# Surrogate-model predictions for materials that may not exist (not first-principles results)

When amorphous (SiO2)0.41(HfO2)0.38(GeO2)0.21 is calculated with ML-r2SCAN+rVV10 (remark: a learned potential made the glass), the formation energy relative to the pure elements is -2.94 eV/atom. We ran ML-r2SCAN+rVV10 on GeSn2Te3 (No. 164) and found that its B0 is 47.3 GPa. When Ba3Mg2O9Pu (No. 12) is calculated with ML-r2SCAN+U, the predicted band gap Eg is 0.80 eV. When Co2In6La2MnMo (No. 187) is calculated with ML-r²SCAN, the formation energy is -0.21 eV/atom.